| Crystal | Symmetry | Functional | Predicted energy gap [eV] |
|---|---|---|---|
| Na4CrF6 | P4/mmm | ML-HSE06 | 3.63 |